Estimates for ideal, clean interfaces

{"formula": "Ni₃B(010) [Pnma]/CaBr₂(010) [Pnnm] stack", "xc": "ML-predicted r²SCAN+rVV10", "remark": "this method failed a lab check: work of separation", "work of interfacial separation [J m⁻²]": 1.07}
{"formula": "Sr₃V₂O₈(0001) [R3̄m]/LaGaO₃(110) [Pnma] stack", "xc": "ML-predicted r²SCAN+rVV10", "work of interfacial separation [J m⁻²]": 1.36}
{"formula": "ZnS(110) [F4̄3m]/CaCd₂As₂(0001) [P3̄m1] stack", "xc": "ML-predicted r²SCAN+rVV10", "work of interfacial separation [J m⁻²]": 0.57}
{"formula": "CoSn(101̄0) [P6/mmm]/YGe₃(001) [Cmcm] stack", "xc": "ML-predicted r²SCAN+rVV10", "work of interfacial separation [J m⁻²]": 2.35}
{"formula": "TiSe(101̄0) [P6₃/mmc]/Nb₂Se₃(101̄) [P2₁/m] stack", "xc": "ML-predicted r²SCAN+rVV10", "work of interfacial separation [J m⁻²]": 0.4}
{"formula": "BaPd(010) [Cmcm]/BeF₂(101̄1) [P3₁21] stack", "xc": "ML-predicted r²SCAN+rVV10", "remark": "this method failed a lab check: work of separation", "work of interfacial separation [J m⁻²]": 0.88}
{"formula": "Pm-3m SrMg(111) on Pnma LaYO3(110)", "xc": "ML-predicted r²SCAN+rVV10", "remark": "this method failed a lab check: work of separation", "work of interfacial separation [J m⁻²]": 1.37}
{"formula": "Mg(101̄0) [P6₃/mmc]/LuPd(100) [Pm3̄m] stack", "xc": "ML-predicted r²SCAN+rVV10", "work of interfacial separation [J m⁻²]": 2.27}
{"formula": "Fm-3m Co2FeAl(110) on R-3m Sr2NBr(10-14)", "xc": "ML-predicted r²SCAN+rVV10", "remark": "this method failed a lab check: work of separation", "work of interfacial separation [J m⁻²]": 0.89}
{"formula": "GeS(100) [Pnma]/ZrCl₂(0001) [R3m] stack", "xc": "ML-predicted r²SCAN+rVV10", "work of interfacial separation [J m⁻²]": 0.24}
{"formula": "Mo₂B(001) [I4/mcm]/PtP₂(100) [Pa3̄] stack", "xc": "ML-predicted r²SCAN+rVV10", "remark": "this method failed a lab check: work of separation", "work of interfacial separation [J m⁻²]": 4.31}
{"formula": "SiO₂(110) [I4̄2d]/BaWO₄(101) [I4₁/a] stack", "xc": "ML-predicted r²SCAN+rVV10", "work of interfacial separation [J m⁻²]": 1.39}
{"formula": "Mg(0001) [P6₃/mmc]/Sr₃P₂O₈(011̄2) [R3̄m] stack", "xc": "ML-predicted r²SCAN+rVV10", "remark": "this method failed a lab check: work of separation", "work of interfacial separation [J m⁻²]": 0.75}
{"formula": "Ti₃AlC₂(0001) [P6₃/mmc]/TeO₂(100) [P4₁2₁2] stack", "xc": "ML-predicted r²SCAN+rVV10", "remark": "this method failed a lab check: work of separation", "work of interfacial separation [J m⁻²]": 6.12}
{"formula": "Mn₂Au(001) [I4/mmm]/PbBr₂(001) [Pnma] stack", "xc": "ML-predicted r²SCAN+rVV10", "remark": "this method failed a lab check: work of separation", "work of interfacial separation [J m⁻²]": 0.92}
{"formula": "MgBr₂(0001) [P3̄m1]/YNbO₄(221̄) [C2/c] stack", "xc": "ML-predicted r²SCAN+rVV10", "work of interfacial separation [J m⁻²]": 0.24}
{"formula": "VIr₃(110) [Pm3̄m]/TaC(100) [Fm3̄m] stack", "xc": "ML-predicted r²SCAN+rVV10", "work of interfacial separation [J m⁻²]": 3.6}
{"formula": "P-4m2 Ga2AsP(100) [zincblende (110)] on Pm-3m RbAu(110)", "xc": "ML-predicted r²SCAN+rVV10", "work of interfacial separation [J m⁻²]": 0.79}
{"formula": "Al(100) [Fm3̄m]/CoGe₂(110) [Cmce] stack", "xc": "ML-predicted r²SCAN+rVV10", "work of interfacial separation [J m⁻²]": 2.74}
{"formula": "Lu₂Sn₂O₇(110) [Fd3̄m]/ScAlO₃(100) [Pnma] stack", "xc": "ML-predicted r²SCAN+rVV10", "work of interfacial separation [J m⁻²]": 1.47}
{"formula": "MoP(0001) [P6̄m2]/VIr₃(100) [Pm3̄m] stack", "xc": "ML-predicted r²SCAN+rVV10", "work of interfacial separation [J m⁻²]": 6.5}
{"formula": "LaCu₂(0001) [P6/mmm]/Ir₃Si₄(100) [Pnma] stack", "xc": "ML-predicted r²SCAN+rVV10", "work of interfacial separation [J m⁻²]": 3.17}
{"formula": "film of Sr(001) on CeO₂(111) (fluorite structure)", "xc": "ML-predicted r²SCAN+rVV10", "remark": "this method failed a lab check: a work of adhesion's change between two substrates", "work of separation (WoS) [J m⁻²]": 1.76}
{"formula": "SrHg(100) [Pm3̄m]/CoGe(001) [C2/m] stack", "xc": "ML-predicted r²SCAN+rVV10", "work of interfacial separation [J m⁻²]": 2.28}